{"formula": "β-AlInxGa1−xO3 (x = 0.5)/β-(InxGa1−x)2O3 (x = 0.125) heterojunction grown on β-Ga2O3(−201)", "xc": "an ML model of a dielectric-dependent hybrid + SOC", "remark": "this method failed a lab check", "electron barrier from the first layer into the second [eV]": -0.33}
{"formula": "Sr0.5Pb0.5Zr0.25Ti0.75O3/PbZrxSn1−xO3 (x = 0.75) heterojunction grown on KTaO3(001)", "xc": "an ML model of a dielectric-dependent hybrid + SOC", "remark": "this method failed a lab check", "electron barrier from the first layer into the second [eV]": 0.29}
{"formula": "Hf12Zn11Ga4", "sg": "Fm-3m", "xc": "ML-DFT (r2SCAN)", "bulk modulus [GPa]": 121}
{"formula": "rhombohedral Y3Cu3Os2O10", "sg": "R-3", "case": "neutral missing O atom, O-rich chemical potentials", "xc": "ML-DFT-PBEsol", "defect formation energy [eV]": 3.94}
{"formula": "orthorhombic LiCdInP2", "sg": "I2_12_12_1", "xc": "ML-DFT (r2SCAN)", "energy of formation [eV per atom]": -0.43}
{"formula": "monoclinic Bi7PdCl11O5F2", "sg": "C2/c", "xc": "ML-DFT (r2SCAN)", "estimated band gap [eV]": 1.75}
{"formula": "tetragonal Hf3MnAl6Ga5", "sg": "P4/m", "xc": "ML-DFT (r2SCAN)", "plasma frequency [eV]": 3.50}
{"formula": "YScMnAl8Fe", "sg": "Cmcm", "xc": "ML-DFT (r2SCAN)", "resistivity at 300 K [μΩ cm]": 40.1}
{"formula": "monoclinic CuPt5", "sg": "C2/m", "xc": "ML-DFT (r2SCAN)", "energy of formation [eV per atom]": -0.07}
{"formula": "ML arsenene/TaN(110)", "xc": "ML-r²SCAN+rVV10 with HSE06 band edges", "remark": "this method failed a lab check", "electron barrier [eV]": 0.92}
{"formula": "orthorhombic AmB4O7(100) surface", "sg": "Pmn2_1", "case": "from the bulk band edges", "xc": "ML-hybrid DFT (HSE06)", "ionization potential [eV]": 4.71}
{"formula": "hexagonal La2AgAuSi2", "sg": "P-6m2", "xc": "ML-DFT (r2SCAN)", "resistivity at 300 K [μΩ cm]": 74}